Surrogate-model predictions

With estimated HSE06, we obtain for Ge_i migration in bixbyite Sc2O3 (+4 charge state) a migration barrier of 2.11 eV.
With surrogate HSE06, we obtain for a B atom occupying an In lattice site paired with a Sb atom occupying an In lattice site (B_In–Sb_In) in zincblende InP (F-43m) a binding energy (positive if they attract) (between neutral defects) of 0.08 eV.